Estimated by a model fitted to DFT

LaYO3(100) on a SrS2(112) substrate by surrogate r2SCAN+rVV10 -> work of separation 1.4 J/m²
P4/nmm ZrSiS(001) on I4/mcm Fe2B(001) by surrogate r2SCAN+rVV10 -> work of separation 2.3 J/m²